Surrogate-model predictions

ML-estimated r²SCAN+rVV10 run on YZn(110) on top of Ag2BaSnSe4(001) (remark: this method failed a lab check: work of separation) finished: work of separation = 1.93 J/m²
ML-estimated r²SCAN+rVV10 run on zirconium disilicide (021) on top of MnPd(110) finished: work of separation = 3.12 J/m²
ML-estimated r²SCAN+rVV10 run on SiC2N4(110) on top of Na2PtO2(001) finished: work of separation = 0.42 J/m²
ML-estimated r²SCAN+rVV10 run on yttrium dihydride (111) on top of dititanium nitride (210) finished: work of separation = 1.83 J/m²
ML-estimated r²SCAN+rVV10 run on CaAg(010) on top of CaZn2As2(0001) (remark: this method failed a lab check: work of separation) finished: work of separation = 1.23 J/m²
ML-estimated r²SCAN+rVV10 run on R-3m B6As(0001) on Pnma BaI2(001) finished: work of separation = 0.69 J/m²
ML-estimated r²SCAN+rVV10 run on rhombohedral molybdenum disulfide (0001) on top of cadmium telluride (111)A finished: work of separation = 0.28 J/m²
ML-estimated r²SCAN+rVV10 run on LiTl(110) on top of calcium chloride (010) (remark: this method failed a lab check: work of separation) finished: work of separation = 0.4 J/m²